Surrogate-model predictions

We ran ML-r2SCAN+rVV10 on P63/mmc Ti2AlC(0001) on Im-3m V(100) and found that its work of separation is 3.92 J/m².
We ran ML-r2SCAN+rVV10 on a film of orthorhombic BaI$_2$(101) on tetragonal HfO$_2$(100) and found that its work of separation is 0.74 J/m².
We ran ML-r2SCAN+rVV10 on I-43d Sc4C3(110) on Pnma Sr3SiO(100) and found that its work of separation is 1.86 J/m².
When a film of CsCl-type NdCd(111) on trigonal HfS$_2$(0001) is calculated with ML-r2SCAN+rVV10 (remark: this method failed a lab check: work of separation), the work of separation is 1.58 J/m².
We ran ML-r2SCAN+rVV10 on a film of Au(001) on ThO$_2$(111) (remark: this method failed a lab check: a work of adhesion's change between two substrates) and found that its work of separation is 0.81 J/m².
We ran ML-r2SCAN+rVV10 on a film of orthorhombic P(010) on tetragonal InGaSb$_2$(112) [zincblende (110)] and found that its work of separation is 0.24 J/m².
We ran ML-r2SCAN+rVV10 on a film of cubic Li$_2$S(110) on cubic Si(100) and found that its work of separation is 1.26 J/m².
When a film of tetragonal CuAl$_2$(101) on orthorhombic Ag$_3$Sn(001) is calculated with ML-r2SCAN+rVV10, the work of separation is 1.91 J/m².
When a film of B2 YAg(100) on orthorhombic K$_2$S$_3$(110) is calculated with ML-r2SCAN+rVV10 (remark: this method failed a lab check: work of separation), the work of separation is 3.58 J/m².
When a film of trigonal SiO$_2$(10-10) on chalcopyrite CuBS$_2$(101) is calculated with ML-r2SCAN+rVV10, the work of separation is 1.86 J/m².
We ran ML-r2SCAN+rVV10 on a film of cubic HoTl(110) on trigonal La$_2$O$_3$(01-11) (remark: this method failed a lab check: work of separation) and found that its work of separation is 1.38 J/m².
We ran ML-r2SCAN+rVV10 on a film of hexagonal Ta$_4$AlC$_3$(0001) on antiperovskite Ti$_3$InN(100) and found that its work of separation is 3.94 J/m².